Formula	Symmetry	Functional	Longitudinal wave velocity [km/s]
Ba8PtPd2	C2/m	ML-r²SCAN	2.12
MnP2Ni5	Fmm2	ML-r²SCAN	5.95
In3PdIr2Y3	P-62m	ML-r²SCAN	4.08
MgCu6Se3S3	Cmmm	ML-r²SCAN	4.37